yttrium antimonide on a germanium(001) substrate by ML-r2SCAN with HSE06 band edges (remark: this method failed a lab check) -> n-type Schottky barrier height 0.35 eV
erbium monosulfide on a 4H-SiC(0001) substrate by ML-r2SCAN with HSE06 band edges (remark: this method failed a lab check; 4f levels left out) -> n-type Schottky barrier height 1.43 eV
platinum on an AlGaN2(000-1) substrate by ML-r2SCAN with HSE06 band edges (remark: this method failed a lab check) -> n-type Schottky barrier height 2.13 eV
nickel disilicide on a F-terminated diamond(110) substrate by ML-r2SCAN with HSE06 band edges (remark: this method failed a lab check) -> n-type Schottky barrier height 1.10 eV
hafnium dihydride on an indium arsenide (001) substrate by ML-r2SCAN with HSE06 band edges (remark: this method failed a lab check) -> n-type Schottky barrier height -0.51 eV
lanthanum dihydride on a gallium arsenide (110) substrate by ML-r2SCAN with HSE06 band edges (remark: this method failed a lab check) -> n-type Schottky barrier height 0.46 eV
VB2 on InGaP2(110) by ML-r2SCAN with HSE06 band edges (remark: this method failed a lab check) -> n-type Schottky barrier height 0.69 eV
Yb3Ge5 on an In2AsP(001) substrate by ML-r2SCAN with HSE06 band edges (remark: this method failed a lab check) -> n-type Schottky barrier height -0.37 eV
Yb on ZnO(000-1) by ML-r2SCAN with HSE06 band edges (remark: this method failed a lab check) -> n-type Schottky barrier height -0.16 eV
ZrIr3 on 6H-SiC(000-1) by ML-r2SCAN with HSE06 band edges (remark: this method failed a lab check) -> n-type Schottky barrier height 1.07 eV
GdB6 on CdTe(110) by ML-r2SCAN with HSE06 band edges (remark: this method failed a lab check; 4f levels left out) -> n-type Schottky barrier height 0.08 eV
copper monotelluride on an aluminum arsenide (001) substrate by ML-r2SCAN with HSE06 band edges (remark: this method failed a lab check) -> n-type Schottky barrier height 0.99 eV
YCu5 on 3C-SiC(110) by ML-r2SCAN with HSE06 band edges (remark: this method failed a lab check) -> n-type Schottky barrier height 0.67 eV
zinc on a 3C-SiC(110) substrate by ML-r2SCAN with HSE06 band edges (remark: this method failed a lab check) -> n-type Schottky barrier height 0.73 eV
ScCu on AlN(10-10) by ML-r2SCAN with HSE06 band edges (remark: this method failed a lab check) -> n-type Schottky barrier height 2.48 eV
HfSn on ZnO(10-10) by ML-r2SCAN with HSE06 band edges (remark: this method failed a lab check) -> n-type Schottky barrier height -0.35 eV
Ag3In on 4H-SiC(000-1) by ML-r2SCAN with HSE06 band edges (remark: this method failed a lab check) -> n-type Schottky barrier height 2.75 eV
ZrIr2 on a silicon(001) substrate, with interfacial Er by ML-r2SCAN with HSE06 band edges (remark: this method failed a lab check; 4f levels left out) -> n-type Schottky barrier height 0.43 eV
AuGa2 on a F-terminated diamond(001) substrate by ML-r2SCAN with HSE06 band edges (remark: this method failed a lab check) -> n-type Schottky barrier height 1.29 eV
NbGe2 on O-terminated diamond(001) by ML-r2SCAN with HSE06 band edges (remark: this method failed a lab check) -> n-type Schottky barrier height 3.43 eV
Nb3Pt on AlN(10-10) by ML-r2SCAN with HSE06 band edges (remark: this method failed a lab check) -> n-type Schottky barrier height 2.68 eV
scandium monogermanide on an InAlAs2(001) substrate by ML-r2SCAN with HSE06 band edges (remark: this method failed a lab check) -> n-type Schottky barrier height 0.31 eV
iridium monosilicide on a c-BN(110) substrate by ML-r2SCAN with HSE06 band edges (remark: this method failed a lab check) -> n-type Schottky barrier height 3.02 eV
Zr2Ag on an O-terminated diamond(001) substrate by ML-r2SCAN with HSE06 band edges (remark: this method failed a lab check) -> n-type Schottky barrier height 3.28 eV
ditantalum silicide on a SiGe(110) substrate by ML-r2SCAN with HSE06 band edges (remark: this method failed a lab check) -> n-type Schottky barrier height 0.59 eV
strontium monogermanide on an aluminum nitride (10-10) substrate by ML-r2SCAN with HSE06 band edges (remark: this method failed a lab check) -> n-type Schottky barrier height 2.22 eV
VIr3 on a zinc telluride (110) substrate by ML-r2SCAN with HSE06 band edges (remark: this method failed a lab check) -> n-type Schottky barrier height 1.07 eV
ZrPd3 on AlN(10-10) by ML-r2SCAN with HSE06 band edges (remark: this method failed a lab check) -> n-type Schottky barrier height 2.77 eV
Nb3Ga on a silicon(111) substrate by ML-r2SCAN with HSE06 band edges (remark: this method failed a lab check) -> n-type Schottky barrier height 0.33 eV
VPd2 on an aluminum nitride (0001) substrate by ML-r2SCAN with HSE06 band edges (remark: this method failed a lab check) -> n-type Schottky barrier height 2.92 eV
Ti3Au on an AlGaAs2(110) substrate by ML-r2SCAN with HSE06 band edges (remark: this method failed a lab check) -> n-type Schottky barrier height 0.73 eV
HfRh on a gallium nitride (000-1) substrate by ML-r2SCAN with HSE06 band edges (remark: this method failed a lab check) -> n-type Schottky barrier height 0.75 eV